Estimated by a model fitted to DFT

[ML-estimated r²SCAN+rVV10] P4/mmm CuAu(110) on P63/mcm Zr5Si3(0001): work of separation per unit area = 3.24 J/m²
[ML-estimated r²SCAN+rVV10] Fd-3m NdPt2(111) on R-3m PdCoO2(01-12): work of separation per unit area = 3 J/m²
[ML-estimated r²SCAN+rVV10] Al(111) in contact with N-terminated δ-MoN-type MoN(112̄0) (remark: this method has passed no lab check, and failed one on pairs that react): interface separation energy = 2.02 J/m²
[ML-estimated r²SCAN+rVV10] RuAl(110) [Pm3̄m] on top of KLaO₂(101̄4) [R3̄m] (remark: this method failed a lab check: work of separation): work of separation per unit area = 0.79 J/m²
[ML-estimated r²SCAN+rVV10] Hf₅Si₃(101̄1) [P6₃/mcm] on top of K₂Te(110) [Fm3̄m] (remark: this method failed a lab check: work of separation): work of separation per unit area = 0.98 J/m²
[ML-estimated r²SCAN+rVV10] Pm-3m FeCo(110) on P63/mmc MgMoN2(10-12) (remark: this method failed a lab check: work of separation): work of separation per unit area = 3.17 J/m²
[ML-estimated r²SCAN+rVV10] P63/mmc Ti3AlC2(0001) on Fddd TiGe2(111): work of separation per unit area = 3.67 J/m²
[ML-estimated r²SCAN+rVV10] I4/mcm CuAl2(110) on C2/c Nb2O5(100) (remark: this method failed a lab check: work of separation): work of separation per unit area = 1.36 J/m²
[ML-estimated r²SCAN+rVV10] LaSeF(0001) [P6₃/mmc] on top of GeAsSe(001) [Pnna]: work of separation per unit area = 0.27 J/m²
[ML-estimated r²SCAN+rVV10] Pm-3m LuPd(111) on Pm-3m FeNi3(100): work of separation per unit area = 3.43 J/m²
[ML-estimated r²SCAN+rVV10] MgF₂(110) [P4₂/mnm] on top of InGaSb₂(100) [P4̄m2] [zincblende (110)]: work of separation per unit area = 0.55 J/m²
[ML-estimated r²SCAN+rVV10] Mg(0001) [P6₃/mmc] on top of B₁₃C₂(011̄2) [R3̄m]: work of separation per unit area = 2.74 J/m²
[ML-estimated r²SCAN+rVV10] Pm-3m YAg(100) on P-31m Ta2N(11-2-1): work of separation per unit area = 3.08 J/m²
[ML-estimated r²SCAN+rVV10] Fm-3m Co2FeAl(100) on Fm-3m LaTe(100): work of separation per unit area = 2.38 J/m²
[ML-estimated r²SCAN+rVV10] NaI(100) [Fm3̄m] on top of BaTe(100) [Fm3̄m]: work of separation per unit area = 0.23 J/m²
[ML-estimated r²SCAN+rVV10] K(110) in contact with Ti-terminated Mn5Si3-type Ti₅Si₃(0001) (remark: this method has passed no lab check, and failed one on pairs that react): interface separation energy = 0.83 J/m²